Surrogate-model predictions

Cu(111) [Fm$\bar{3}$m]/CaSe(100) [Fm$\bar{3}$m] stack by ML-estimated r2SCAN+rVV10 (remark: this method failed a lab check: work of separation) => work of separation 0.87 J/m²
TaRu(101) [P4/mmm]/GaN(110) [F$\bar{4}$3m] stack by ML-estimated r2SCAN+rVV10 (remark: this method failed a lab check: work of separation) => work of separation 4.68 J/m²
Pmmn Ag3Sn(001) on I41/amd LuPO4(110) by ML-estimated r2SCAN+rVV10 (remark: this method failed a lab check: work of separation) => work of separation 0.43 J/m²
FeAs$_{2}$(010) [Pnnm]/ZrO$_{2}$(110) [Pca2$_{1}$] stack by ML-estimated r2SCAN+rVV10 => work of separation 0.96 J/m²
ZrSe$_{2}$(0001) [P$\bar{3}$m1]/ScPdSb(100) [F$\bar{4}$3m] stack by ML-estimated r2SCAN+rVV10 => work of separation 0.85 J/m²
NiSi(111) [Pnma]/SrMg$_{2}$As$_{2}$(0001) [P$\bar{3}$m1] stack by ML-estimated r2SCAN+rVV10 (remark: this method failed a lab check: work of separation) => work of separation 1.77 J/m²
Ti(0001) on Ti-ended Ti3AlC2(0001) (312 MAX structure) by ML-estimated r2SCAN+rVV10 (remark: this method has passed no lab check, and failed one on pairs that react) => work of separation 4.09 J/m²
Ti$_{2}$InN(10$\bar{1}$0) [P6$_{3}$/mmc]/TaB(010) [Cmcm] stack by ML-estimated r2SCAN+rVV10 => work of separation 2.68 J/m²